Estimated by a model fitted to DFT

ML-HSE06 gives Sn on C's site next to Te on C's site in 4H-SiC (P63mc) (remark: shallow levels aren't counted) a (2+/0) transition level above the valence band of 2.36 eV.

estimated HSE06 predicts that a silicon-for-yttrium substitution next to a tellurium-for-oxygen substitution (SiY–TeO) in cubic Y2O3 (remark: shallow levels aren't counted) has a (+/-) transition level above the valence band of 4.65 eV.